Estimated by a model fitted to DFT

α-Al2O3, pair made of a Si dopant on an Al site and a Re dopant on an Al site by surrogate HSE06 → binding energy (Re(Al)¹⁻ + Si(Al)¹⁺ -> (Re(Al)-Si(Al))⁰, positive = bound) 0.78 eV
Si, pair made of O at an interstitial site and Pd at a substitutional site by estimated HSE06 → binding energy (Pd(Si)⁰ + O(i)⁰ -> (Pd(Si)-O(i))⁰, positive = bound) 0.57 eV
monoclinic HfO2 (space group No. 14), pair made of an Y dopant on a Hf site and a S dopant on an O site by surrogate HSE06 → binding energy (S(O)⁰ + Y(Hf)¹⁻ -> (S(O)-Y(Hf))¹⁻, positive = bound) 0.21 eV
HfSiO4 (space group No. 141), pair made of Cl at an interstitial site and a Mn dopant on a Hf site by ML-predicted HSE06 → binding energy (Mn(Hf)¹⁻ + Cl(i)⁰ -> (Mn(Hf)-Cl(i))¹⁻, positive = bound) 1.77 eV